ML-r²SCAN with hybrid band edges predicts that amorphous Y0.9Nb0.1O1.6 on GaN (remark: a learned potential made the glass; this method failed a lab check) has an electron barrier of 1.35 eV.

ML-r²SCAN with hybrid band edges gives amorphous La0.6Sc0.4O1.2 on GaN (remark: a learned potential made the glass; this method failed a lab check) an electron barrier of 1.55 eV.

ML-r²SCAN with hybrid band edges predicts that amorphous SiO0.8N0.8 on InAlAs2 (remark: a learned potential made the glass; this method failed a lab check) has an electron barrier of 2.68 eV.

ML-r²SCAN with hybrid band edges predicts that amorphous Hf0.6Zr0.4O2 on GaN (remark: a learned potential made the glass; this method failed a lab check) has an electron barrier of 1.61 eV.